Machine-learning estimates for possibly hypothetical materials (not first-principles results).

Calculations on NaInF₄ (Immm) with ML-DFT (r2SCAN) (remark: without LO-TO splitting) yield a highest-frequency Γ mode without LO–TO splitting of 534 cm-1.